Surrogate-model predictions

crystal, functional, remark, interfacial work of separation [J m⁻²]
PrB6(111) [Pm-3m] on Ca3VN3(010) [Cmcm], ML-estimated r2SCAN+rVV10, this method failed a lab check: work of separation, 1.1
Sr4As2O(001) [I4/mmm] on Ba3GeO(010) [Pnma], ML-estimated r2SCAN+rVV10, -, 0.7
InNbO4(11-1) [P2/c] on CaO(100) [Fm-3m], ML-estimated r2SCAN+rVV10, -, 1.1
TaSi2(10-11) [P6422] on RbLuS2(0001) [R-3m], ML-estimated r2SCAN+rVV10, this method failed a lab check: work of separation, 0.4
PtIn2(111) [Fm-3m] on CoS2(100) [Pa-3], ML-estimated r2SCAN+rVV10, -, 1
Pd2Si(10-10) [P-62m] on ZnSnF6(01-12) [R-3], ML-estimated r2SCAN+rVV10, this method failed a lab check: work of separation, 0.5
VNi3(101) [I4/mmm] on SiGe(110) [F-43m], ML-estimated r2SCAN+rVV10, this method failed a lab check: work of separation, 4.5
Hf3Al3C5(0001) [P63/mmc] on VB2(10-12) [P6/mmm], ML-estimated r2SCAN+rVV10, -, 3.3
HfMo2(110) [Fd-3m] on ZrO2(110) [Pca21], ML-estimated r2SCAN+rVV10, this method failed a lab check: work of separation, 3
C2/m CoGe(110) on P6/mmm ZrB2(10-11), ML-estimated r2SCAN+rVV10, -, 3.7
NbC(100) [Fm-3m] on MgPd(110) [Pm-3m], ML-estimated r2SCAN+rVV10, -, 1.9
LaTe(100) [Fm-3m] on K2MgH4(001) [I4/mmm], ML-estimated r2SCAN+rVV10, this method failed a lab check: work of separation, 0.3
ThO2(110) [Fm-3m] on CsS(011) [Immm], ML-estimated r2SCAN+rVV10, -, 0.6
Ga(010)–NiGe(210) interface, ML-estimated r2SCAN+rVV10, "this method has passed no lab check, and failed one on pairs that react", 1.9
V2MoO8(010) [Cmm2] on RbHoS2(0001) [R-3m], ML-estimated r2SCAN+rVV10, -, 0.5
RbHoO2(10-11) [R-3m] on MgSiAs2(110) [I-42d], ML-estimated r2SCAN+rVV10, -, 1.1
MoP(10-11) [P-6m2] on V(110) [Im-3m], ML-estimated r2SCAN+rVV10, -, 5.1
SnS(100) [Pnma] on ScAuSn(110) [F-43m], ML-estimated r2SCAN+rVV10, -, 1
Ta2C(01-11) [P-3m1] on CsPbBr3(100) [Pm-3m], ML-estimated r2SCAN+rVV10, this method failed a lab check: work of separation, 1.1
Pm-3m TiRe(111) on P63/mcm Y5Ge3(0001), ML-estimated r2SCAN+rVV10, -, 3.5
P63/mmc C(0001) on Pm-3m YPt3(110), ML-estimated r2SCAN+rVV10, -, 0.8
Pd7Se4(100) [P21212] on ZrGe2(010) [Cmcm], ML-estimated r2SCAN+rVV10, -, 3
Zr(10-10) [P63/mmc] on GaGeTe(0001) [R-3m], ML-estimated r2SCAN+rVV10, this method failed a lab check: work of separation, 1.7
Fm-3m HfB12(111) on P63/m AcCl3(10-10), ML-estimated r2SCAN+rVV10, this method failed a lab check: work of separation, 0.5
Co(0001)–B-terminated TaB2(0001) interface, ML-estimated r2SCAN+rVV10, "this method has passed no lab check, and failed one on pairs that react", 4.4
Ni3Si(100) [Pm-3m] on Cs2SnCl6(100) [Fm-3m], ML-estimated r2SCAN+rVV10, this method failed a lab check: work of separation, 0.4
Pm-3m HoTl(100) on P63/mmc Sr(10-10), ML-estimated r2SCAN+rVV10, -, 1.7
Ti2GaN(0001) [P63/mmc] on Ti5Al2C3(0001) [R-3m], ML-estimated r2SCAN+rVV10, -, 4.9
Al4C3(0001) [R-3m] on PbI2(0001) [P63mc], ML-estimated r2SCAN+rVV10, -, 0.3
V3Si(110) [Pm-3n] on ZnSnAs2(110) [I-42d], ML-estimated r2SCAN+rVV10, this method failed a lab check: work of separation, 3.6
Pa-3 MgTe2(110) on Fm-3m Rb2PtCl6(110), ML-estimated r2SCAN+rVV10, -, 0.3
Ba(110)–C49-structured TiSi2(010) interface, ML-estimated r2SCAN+rVV10, "this method has passed no lab check, and failed one on pairs that react", 1.8